Estimated by a model fitted to DFT

{"compound": "R-3c LaCuO3(11-20) on Pm-3m NbIr3(110)", "method": "ML-predicted r²SCAN+rVV10", "W_sep [J m⁻²]": 4.22}
{"compound": "RbH(110) [Fm-3m]/AlAs(110) [F-43m] interface", "method": "ML-predicted r²SCAN+rVV10", "W_sep [J m⁻²]": 1.22}